# Properties predicted by machine learning for materials that may not exist (not calculations)

Crystal	Method	Remark	Electron barrier from the first layer into the second [eV]
AlₓIn₁₋ₓAs (x = 0.25)/AlₓGa₁₋ₓAs (x = 0.375) interface on In₀.₃₇₅Al₀.₆₂₅As(001)	ML-HSE06 with spin–orbit coupling	this method failed a lab check	0.43
ZnₓCd₁₋ₓSe (x = 0.1875)/Cd₀.₃₁₂₅Mg₀.₆₈₇₅Se₀.₆₂₅Te₀.₃₇₅ interface on InP(001)	ML-HSE06 with spin–orbit coupling	this method failed a lab check	0.87
AlₓGa₁₋ₓP (x = 0.9375)/InₓAl₁₋ₓP (x = 0.1875) interface on GaAs(001)	ML-HSE06 with spin–orbit coupling	this method failed a lab check	0.14
ZnₓCd₁₋ₓTe (x = 0.0625)/HgₓMg₁₋ₓTe (x = 0.5625) interface on CdTe(001)	ML-HSE06 with spin–orbit coupling	this method failed a lab check	-0.30
Al₀.₉₃₇₅Ga₀.₀₆₂₅As₀.₃₁₂₅Sb₀.₆₈₇₅/Hg₀.₁₈₇₅Zn₀.₅Mg₀.₃₁₂₅S₀.₁₈₇₅Te₀.₈₁₂₅ interface on AlSb(110)	ML-HSE06 with spin–orbit coupling	this method failed a lab check	-0.36
Al₀.₅Ga₀.₅As₀.₆₈₇₅Sb₀.₃₁₂₅/Al₀.₂₅Ga₀.₇₅As₀.₈₇₅Sb₀.₁₂₅ interface on GaAs(001)	ML-HSE06 with spin–orbit coupling	this method failed a lab check	-0.12
In0.625Al0.1875Ga0.1875As/In0.375Al0.5625Ga0.0625As on InP(001)	ML-HSE06 with spin–orbit coupling	this method failed a lab check	0.46
In₀.₁₂₅Al₀.₆₈₇₅Ga₀.₁₈₇₅Sb/Al₀.₅Ga₀.₅As₀.₇₅Sb₀.₂₅ interface on GaP(110)	ML-HSE06 with spin–orbit coupling	this method failed a lab check	0.44
GaSb/CdS₁₋ₓTeₓ (x = 0.25) interface on GaSb(110)	ML-HSE06 with spin–orbit coupling	this method failed a lab check	-0.60
Sn/Al0.875Ga0.125As on Al0.375Ga0.625P(001)	ML-HSE06 with spin–orbit coupling	this method failed a lab check	0.13
InₓAl₁₋ₓAs (x = 0.6875)/InAs₁₋ₓPₓ (x = 0.9375) interface on InP(110)	ML-HSE06 with spin–orbit coupling	this method failed a lab check	-0.03
In0.5Ga0.5As/In0.3125Al0.6875As0.4375Sb0.5625 on InP(001)	ML-HSE06 with spin–orbit coupling	this method failed a lab check	0.97